Properties predicted by machine learning for known or invented materials (not first-principles results):

Nb2AlCu2BO9 in Pmc21 by ML-HSE06 => formation energy -2.28 eV/atom